Machine-learning estimates, not calculations

Crystal & Functional & Remark & Work of separation [J/m²] \\
\hline
R3m MoS2(0001) on P4/nmm AgLaOS(001) & surrogate r²SCAN+rVV10 & - & 0.7 \\
cubic PrMg(100)/cubic PtSn2(110) interface & surrogate r²SCAN+rVV10 & - & 2.4 \\
cubic TmAu(110)/rhombohedral CaCO3(0001) interface & surrogate r²SCAN+rVV10 & this method failed a lab check: work of separation & 1 \\
P-4m2 InGaAs2(001) [zincblende (100)] on F-43m AlAs(100) & surrogate r²SCAN+rVV10 & - & 1.7 \\